Calculated results with some random noise added

With approximate r2SCAN, we obtain for migration of interstitial indium in La2O3 (P-3m1) (hexagonal, charge +3) (remark: The lowest form's or the saddle's largest moves, in the smaller cell and then in HSE06, add up to over 0.8 Å, so HSE06's value is less sure) an activation energy for migration (within the (0 0 1) plane) of 1.52 eV.

Calculations on Si on the Ag site paired with a Ag vacancy in Ag (Fm-3m) (fcc) with approximate r2SCAN yield a kinetic barrier to long-range diffusion (in all three dimensions) of 0.45 eV.

With approximate HSE06, we obtain for vacancy-mediated O_F (V_F partner) carrying total charge 0 in YF3 (orthorhombic) an activation energy for migration (in all three dimensions) of 0.76 eV.

With approximate r2SCAN, we obtain for migration of interstitial He in C (Fd-3m) (diamond-cubic, charge 0) a migration barrier (in all three dimensions) of 2.04 eV.

With approximate HSE06, we obtain for K on interstitial sites in the +1 charge state in zircon, ZrSiO4 a kinetic barrier to long-range diffusion (along [0 0 1]) of 0.29 eV.

With approximate r2SCAN, we obtain for mobile interstitial Cl in the +1 charge state in GaAs (F-43m) (zinc-blende) a migration barrier (in all three dimensions) of 0.54 eV.

Calculations on F_O bound to a nearest-neighbour O vacancy with charge +1 in rock-salt MgO with approximate r2SCAN (remark: At the highest saddle the closed shell isn't the lowest electronic state) yield a kinetic barrier to long-range diffusion (in all three dimensions) of 4.24 eV.

With approximate r2SCAN, we obtain for interstitial zirconium diffusion in SiO2 (P3221) (α-quartz, charge +2, unpaired electrons: 2) a migration barrier (along [0 0 1]) of 0.2 eV.

Calculations on O_N with a neighbouring V_N in the +2 charge state in Si3N4 (P63/m) (β-phase) with approximate r2SCAN (remark: At the highest saddle the closed shell isn't the lowest electronic state) yield a diffusion barrier (along [0 0 1]) of 4.49 eV.

Calculations on the Si interstitial, q = 0 in zinc-blende CdTe with approximate r2SCAN yield a migration barrier (in all three dimensions) of 0.76 eV.

With approximate r2SCAN, we obtain for interstitial O atoms in bcc Nb a long-range migration barrier (in all three dimensions) of 1.5 eV.

With approximate r2SCAN, we obtain for the +1 state of interstitial Na in SiC (3C) an activation energy for migration (in all three dimensions) of 2.18 eV.

Calculations on the interstitial Cr atom carrying total charge +1 in zinc-blende InP (unpaired electrons: 5) with approximate HSE06 yield a migration barrier (in all three dimensions) of 0.86 eV.

Calculations on interstitial Ni atoms in the 0 charge state in BAs (zinc-blende) with approximate r2SCAN yield a migration barrier (in all three dimensions) of 0.92 eV.

Calculations on interstitial In, q = +3 in Y2O3 (Ia-3) (bixbyite) with approximate r2SCAN yield an energy barrier for diffusion (excluding formation) (in all three dimensions) of 1.5 eV.

Calculations on the -6 state of substitutional Mg on the Ti sublattice diffusing with a Ti vacancy in rutile TiO2 with approximate r2SCAN (remark: 1 of the search's elastic bands or relaxations gave no result, which could hide a lower path; The guest and the vacancy have formal charges of one sign, so they may repel, and be kept together only by the definition) yield a migration barrier (in all three dimensions) of 1.81 eV.